Output of a DFT surrogate

When C6HF3N4 (P2_12_12_1, no. 19) is calculated with ML-r²SCAN+rVV10, the energy separation between the two highest valence bands is 0.00 eV.